compound & symmetry & method & result \\
\hline
ZnIrLa$_{3}$ & Fmmm & ML-r2SCAN meta-GGA & density 8.17 g/cm³ \\
Zn$_{3}$Cu$_{4}$PdSr$_{2}$ & P$\bar{4}$m2 & ML-r2SCAN meta-GGA & states at the Fermi level 0.397 per eV per atom \\